Predictions of a model fitted to DFT (not first-principles results):

Compound; Symmetry; Method; Rigidity modulus [GPa]
monoclinic Sr6SSe5; C2/m, no. 12; ML-r²SCAN+rVV10; 32
rhombohedral Mn2Al5Cu3Ni25Hg5Te40; R3m, no. 160; ML-r2SCAN; 24
trigonal LiY3Zr4Sb2Te2O24; P-3, no. 147; ML-r2SCAN; 62
tetragonal Mg4CuPd3B4N4; P4/mmm, no. 123; ML-r2SCAN; 86
triclinic Sr16CrSi7O32; P1, no. 1; ML-r2SCAN; 46
In2Nb4N3; P-6m2; ML-PBEsol; 99
monoclinic CHI3; Cm, no. 8; ML-r²SCAN+rVV10; 4.9
tetragonal CrMnAsF; P4_2/nmc, no. 137; ML-r²SCAN+rVV10; 26